Learned estimates of DFT results (not calculations).

Q: What does ML-r2SCAN with HSE06 band edges give for O vacancy in CoNbO3 in P-1 (in the growth that favours it most) (remark: further charges may be stable)?
A: The formation energy with Fermi level in mid gap is 2.11 eV.

Q: What does ML-r2SCAN meta-GGA give for orthorhombic Li₃Fe₆Ge₄ (011) in #71?
A: The work function is 3.61 eV.

Task: estimate the ML-r2SCAN+rVV10 result for non-crystalline Ga–H (82 at.% Ga and 18 at.% H, density 2.146 g/cm³) (remark: a learned potential made the glass).
Answer: formation energy 0.10 eV/atom

Q: What does ML-r2SCAN meta-GGA give for tetragonal ZnAs₂ (112) in #96?
A: The surface energy is 0.65 J/m².

Task: estimate the ML-r2SCAN+rVV10 result for non-crystalline LaNbOx (La:Nb = 66:34) (remark: a learned potential made the glass).
Answer: Young's modulus 79 GPa

Q: What does ML-HSE06 hybrid DFT give for amorphous Si59Ta25Sc16 oxide (remark: a learned potential made the glass)?
A: The estimated gap with tail states is 5.20 eV.

Q: What does ML-r2SCAN with HSE06 band edges give for TiB2 on In2AsP(110) (remark: this method failed a lab check)?
A: The electron barrier is -0.13 eV.

Q: What does ML-r2SCAN+rVV10 with HSE06 band edges give for the interface between Ir(001) and BaO(001)?
A: The electron barrier is 1.61 eV.